At the ML-r2SCAN meta-GGA level, boron in gold at 800 K shows a free energy of segregation to grain boundaries of -0.2 eV. According to ML-r2SCAN meta-GGA, K3 Li1 O7 Os1 Rb5 [P-1] has an estimated band gap of 0.6 eV. According to ML-r2SCAN meta-GGA, O13 Sb2 V4 [P1] has an energy of formation of -2.2 eV/atom. At the ML-r2SCAN meta-GGA level, C2 Lu6 Na2 O18 Zn1 [P-1] shows a shear modulus of 47 GPa. According to ML-r2SCAN with HSE06 band edges, a nitrogen-on-oxygen substitution in zinc metagermanate (ZnGeO3) [R-3c] (remark: further charges may be stable) has a transition level above valence band (0/-1) of 2.2 eV. At the ML-r2SCAN+rVV10 level, amorphous Ge22Sb12Te66 (remark: a learned potential made the glass) shows a density of 5.6 g/cm³. According to ML-r2SCAN meta-GGA, Hf1 Pd2 Pt6 [P-31m] has a bulk modulus of 236 GPa. At the ML-r2SCAN+rVV10 level, magnesium metavanadate (MgV2O6) [C2/m] shows a shear modulus of 47 GPa. According to ML-r2SCAN meta-GGA, Sc3SiB5 [P-62m] has a bulk modulus of 179 GPa. According to ML-r2SCAN+rVV10, B1 Nb1 S8 Ta1 Ti1 [R3m] has a bulk modulus of 44 GPa. At the ML-HSE06+SOC level, the AlSb0.1875As0.8125/Al0.9375In0.0625As heterojunction, pseudomorphic on Ge(110) (remark: this method failed a lab check) shows an electron barrier from the first layer into the second of 0.1 eV. At the ML-r2SCAN meta-GGA level, the (100) face of Cu1 Na1 Se2 [C2/m] shows a work function of 5.4 eV.